Task: estimate the ML-r2SCAN+rVV10 result for the Au(110)/monolayer SnO junction.
Answer: work of separation without relaxation 1.25 J m⁻²

Task: estimate the ML-r2SCAN+rVV10 result for monolayer PtTe2 on Pt(100).
Answer: work of separation without relaxation 2.09 J m⁻²

Task: estimate the ML-r2SCAN+rVV10 result for the Ru(10-11)/monolayer PdSe2 junction.
Answer: work of separation without relaxation 4.43 J m⁻²

Task: estimate the ML-r2SCAN+rVV10 result for the W(110)/monolayer WSi2N4 junction.
Answer: work of separation without relaxation 0.42 J m⁻²

Task: estimate the ML-r2SCAN+rVV10 result for the Al(100)/monolayer α-In2Se3 (tetrahedral In down) junction.
Answer: work of separation without relaxation 0.29 J m⁻²

Task: estimate the ML-r2SCAN+rVV10 result for the Cu(100)/monolayer WSe2 junction.
Answer: work of separation without relaxation 0.86 J m⁻²

Q: What does ML-r2SCAN+rVV10 give for the Ag(100)/monolayer WSi2N4 junction?
A: The work of separation without relaxation is 0.43 J m⁻².

Task: estimate the ML-r2SCAN+rVV10 result for monolayer MoSSe (S side down) on Sb(0001).
Answer: work of separation without relaxation 0.26 J m⁻²

Task: estimate the ML-r2SCAN+rVV10 result for the Sn(101)/monolayer SnSe junction.
Answer: work of separation without relaxation 0.54 J m⁻²

Task: estimate the ML-r2SCAN+rVV10 result for the Au(111)/monolayer HfSe2 junction.
Answer: work of separation without relaxation 0.58 J m⁻²

Q: What does ML-r2SCAN+rVV10 give for monolayer WSe2 on Td-MoTe2?
A: The work of separation without relaxation is 0.27 J m⁻².

Task: estimate the ML-r2SCAN+rVV10 result for monolayer SnO on HfTe2.
Answer: work of separation without relaxation 0.20 J m⁻²

Task: estimate the ML-r2SCAN+rVV10 result for monolayer phosphorene on Mo(110).
Answer: work of separation without relaxation 4.83 J m⁻²

Q: What does ML-r2SCAN+rVV10 give for the HfTe2/monolayer WSSe (Se side down) junction?
A: The work of separation without relaxation is 0.27 J m⁻².

Q: What does ML-r2SCAN+rVV10 give for the RuO2(110)/monolayer h-BN junction?
A: The work of separation without relaxation is 0.42 J m⁻².

Q: What does ML-r2SCAN+rVV10 give for the Td-WTe2/monolayer WSi2N4 junction?
A: The work of separation without relaxation is 0.27 J m⁻².

Task: estimate the ML-r2SCAN+rVV10 result for the TiC(100)/monolayer MoSi2N4 junction.
Answer: work of separation without relaxation 0.39 J m⁻²

Q: What does ML-r2SCAN+rVV10 give for the NbSe2/monolayer MoSi2N4 junction?
A: The work of separation without relaxation is 0.30 J m⁻².

Q: What does ML-r2SCAN+rVV10 give for the PdTe2/monolayer ZrS3 junction?
A: The work of separation without relaxation is 0.29 J m⁻².

Task: estimate the ML-r2SCAN+rVV10 result for the Pd(110)/monolayer HfSe2 junction.
Answer: work of separation without relaxation 1.41 J m⁻²

Q: What does ML-r2SCAN+rVV10 give for the Sn(101)/monolayer WSi2N4 junction?
A: The work of separation without relaxation is 0.29 J m⁻².

Task: estimate the ML-r2SCAN+rVV10 result for the AuAl2(111)/monolayer SnO junction.
Answer: work of separation without relaxation 0.81 J m⁻²

Task: estimate the ML-r2SCAN+rVV10 result for monolayer WSi2N4 on Pt(110).
Answer: work of separation without relaxation 0.74 J m⁻²

Q: What does ML-r2SCAN+rVV10 give for monolayer BiOCl on AuIn2(111)?
A: The work of separation without relaxation is 0.27 J m⁻².

Task: estimate the ML-r2SCAN+rVV10 result for monolayer SnSe2 on As(0001).
Answer: work of separation without relaxation 0.32 J m⁻²

Q: What does ML-r2SCAN+rVV10 give for the NiAl(110)/monolayer HfSe2 junction?
A: The work of separation without relaxation is 0.50 J m⁻².

Q: What does ML-r2SCAN+rVV10 give for the Pd(111)/monolayer PtS2 junction?
A: The work of separation without relaxation is 1.75 J m⁻².

Task: estimate the ML-r2SCAN+rVV10 result for the TiSe2/monolayer MoSi2N4 junction.
Answer: work of separation without relaxation 0.29 J m⁻²

Q: What does ML-r2SCAN+rVV10 give for the NbSe2/monolayer SnS junction?
A: The work of separation without relaxation is 0.40 J m⁻².

Q: What does ML-r2SCAN+rVV10 give for the CuZn(110)/monolayer GeSe junction?
A: The work of separation without relaxation is 1.12 J m⁻².

Task: estimate the ML-r2SCAN+rVV10 result for monolayer ZrS3 on PtTe.
Answer: work of separation without relaxation 0.30 J m⁻²

Q: What does ML-r2SCAN+rVV10 give for monolayer SnO on Al(111)?
A: The work of separation without relaxation is 0.46 J m⁻².